Machine-learning estimates, not calculations

## α-aluminium oxide in R-3c, no. 167, Sc(Al)-Zr(Al) associate
ML-HSE06 results
remark: shallow levels aren't counted
acceptor ionization energy (0/1-): 6.78 eV

## m-hafnium dioxide, Cu(Hf)-La(Hf) associate
ML-predicted HSE06 results
remark: shallow levels aren't counted
transition level ε(1+/0) measured from the VBM: 0.4 eV

## Si (elemental silicon), Mn(i)-Na(i) associate
ML-estimated HSE06 results
remark: shallow levels aren't counted
transition level ε(2+/1+) measured from the VBM: 0.65 eV

## 4H-SiC in P63mc, Cl on C's site next to N on C's site
ML-predicted HSE06 results
remark: shallow levels aren't counted
transition level ε(3+/2+) measured from the VBM: 1.57 eV

## AlN (aluminium nitride), Cl(N)-Ni(Al) associate
ML-HSE06 results
remark: shallow levels aren't counted
transition level ε(1-/2-) measured from the VBM: 5.53 eV

## monoclinic ZrO2 in P21/c, vacancy of Zr next to interstitial Co
estimated HSE06 results
remark: shallow levels aren't counted
transition level ε(3-/4-) measured from the VBM: 5 eV

## beta-trisilicon tetranitride, Lu(Si)-O(i) associate
ML-HSE06 results
remark: shallow levels aren't counted
transition level ε(1+/0) measured from the VBM: 0.29 eV

## A-lanthanum(III) oxide, Sn(La)-O(i) associate
estimated HSE06 results
remark: shallow levels aren't counted
transition level ε(3-/5-) measured from the VBM: 5.23 eV

## wurtzite beryllia in P6_3mc, no. 186, Mo(Be)-Cl(i) associate
estimated HSE06 results
remark: shallow levels aren't counted
transition level ε(1+/0) measured from the VBM: 5.14 eV

## quartz (silicon dioxide) in P3_221, no. 154, As(O)-S(O) associate
ML-predicted HSE06 results
remark: shallow levels aren't counted
transition level ε(1+/0) measured from the VBM: 3.4 eV

## cubic yttrium(III) oxide, C(Y)-V(O) associate
ML-estimated HSE06 results
remark: shallow levels aren't counted
transition level ε(1+/0) measured from the VBM: 3.75 eV